Approximate values: calculated results with some random noise added.

Here the VBO (film − the substrate) for a film of tetragonal CuAlS2(110) on tetragonal BaO2(001) is given by approximate r2SCAN+rVV10 with HSE06 band edges as about 0.0 eV.
Checked the approximate r2SCAN+rVV10 with HSE06 band edges VBO (film − the substrate) for a film of orthorhombic NaAlF4(010) on cubic GeTe(110) and got -5.1 eV.
The predicted VBO (film − the substrate) for P-4m2 Ga2AsP(100) [zincblende (110)] on I41/a SrAu2O4(110), using approximate r2SCAN+rVV10 with HSE06 band edges, is 1.43 eV.
With exchange and correlation described by approximate r2SCAN+rVV10 with HSE06 band edges, the VBO (film − the substrate) for a film of hexagonal Si3N4(10-10) on cubic PbS(100) is about -1.88 eV.
According to approximate r2SCAN+rVV10 with HSE06 band edges, the VBO (film − the substrate) for Fm-3m MgSe(100) on R-3m Sr3V2O8(01-12) equals 3.5 eV.
Method: approximate r2SCAN+rVV10 with HSE06 band edges; property: VBO (film − the substrate); structure: a film of MoSi2-type OsAl2(001) on cubic MgRh2O4(100); value: about 0.70 eV.
Q: What is the approximate r2SCAN+rVV10 with HSE06 band edges VBO (film − the substrate) for a film of orthorhombic Sc2S3(001) on SiC(110) (F-43m)? A: -0.3 eV.
Method: approximate r2SCAN+rVV10 with HSE06 band edges; property: VBO (film − the substrate); structure: Fm-3m CsF(100) on I-42d MgGeP2(001); value: -4.2 eV.
The approximate r2SCAN+rVV10 with HSE06 band edges prediction for the VBO (film − the substrate) of F-43m GaSb(100) on Pm-3m SrTiO3(100) is 3.6 eV.
For the VBO (film − the substrate) of a film of tetragonal Pb2ZrTiO6(100) [perovskite (110)] on tetragonal Si3Ge(210) [diamond structure (310)], approximate r2SCAN+rVV10 with HSE06 band edges yields about -3.2 eV.
